# A fitted model's guesses

LaHf2Cu2Ge5 (P-31m) by ML-hybrid DFT (HSE06) → estimated band gap 0.0 eV
K4SnO4 (P-1, no. 2) by ML-PBE0 → estimated band gap 4.7 eV
Cs2KTlAg4Se2O2 (Pmn2_1, no. 31) by ML-hybrid DFT (HSE06) → estimated band gap 2.0 eV
Na3Np2PuSe6 (P1) by ML-hybrid DFT (HSE06) → estimated band gap 1.6 eV
MnCoC4 (P2_12_12, no. 18) by ML-hybrid DFT (HSE06) → estimated band gap 0.0 eV
C22H24Cd2N6O14 (P-1) by ML-PBE0 → estimated band gap 5.1 eV
Mg2Cd2TeSe3 (P1) by ML-HSEsol → estimated band gap 2.3 eV
CsRb5H6 (C2/m, no. 12) by ML-hybrid DFT (HSE06) → estimated band gap 3.7 eV
Sr2OBr2 (P-3m1, no. 164) by an ML model of an optimally tuned hybrid with spin-orbit coupling → estimated band gap 6.3 eV
TiTeCl2 (Imm2, no. 44) by ML-HSE06+D3 → estimated band gap 0.8 eV
LaAg2AlS4 (I222, no. 23) by ML-G0W0 with spin-orbit coupling → estimated band gap 1.5 eV
Hf4O7 (P-1, no. 2) by ML-hybrid DFT (HSE06) → estimated band gap 1.4 eV
C18H12CrF6 (P-1, no. 2) by ML-hybrid DFT (HSE06) → estimated band gap 3.4 eV
BeHfN2 (P2_1, no. 4) by an ML model of an optimally tuned hybrid with spin-orbit coupling → estimated band gap 3.3 eV
LaZrS (P4/nmm, no. 129) by ML-hybrid DFT (HSE06) → estimated band gap 0.0 eV
NbAl(SO4)2 (C2/m, no. 12) by ML-hybrid DFT (HSE06) → estimated band gap 2.2 eV
ErIn7Sn3O18 (P2_1, no. 4) by ML-hybrid DFT (HSE06) (remark: 4f levels left out) → estimated band gap 3.0 eV
NaInI2 (R3m, no. 160) by ML-hybrid DFT (HSE06) → estimated band gap 2.6 eV
Ga3H7Se (P3m1) by ML-hybrid DFT (HSE06) → estimated band gap 4.3 eV
Mg2HfO4 (C2/m, no. 12) by an ML model of an optimally tuned hybrid → estimated band gap 6.8 eV
Th3GeO4 (P4/mmm, no. 123) by ML-hybrid DFT (HSE06) → estimated band gap 0.0 eV
B2ZrN2S2 (I4/mmm, no. 139) by ML-hybrid DFT (HSE06) → estimated band gap 1.4 eV
AuBGeAs (P-3m1, no. 164) by ML-hybrid DFT (HSE06) → estimated band gap 0.0 eV
KAg2ScCl6 (P3, no. 143) by ML-hybrid DFT (HSE06) → estimated band gap 4.3 eV
InGa3As3P (Pmn21) by ML-hybrid DFT (HSE06) → estimated band gap 1.3 eV
Y8HfN8F2 (R-3m, no. 166) by ML-hybrid DFT (HSE06) → estimated band gap 0.0 eV
NiAl2O4 spinel by ML-DD-RSH-CAM with spin-orbit coupling → estimated band gap 6.7 eV
Dy3Zr2NiGe6 (Cmcm) by ML-hybrid DFT (HSE06) (remark: 4f levels left out) → estimated band gap 0.0 eV
Hg7Mg8PtTe8S8 (P1, no. 1) by ML-hybrid DFT (HSE06) → estimated band gap 0.9 eV
LiH5C3O4 (P2_1/c, no. 14) by ML-hybrid DFT (HSE06) → estimated band gap 6.1 eV
ordered Na0.5Li0.5AcNbN3 (P4nc, no. 104) by ML-hybrid DFT (HSE06) → estimated band gap 1.3 eV
Sr5Al5Bi (P-6m2, no. 187) by ML-hybrid DFT (HSE06) → estimated band gap 0.0 eV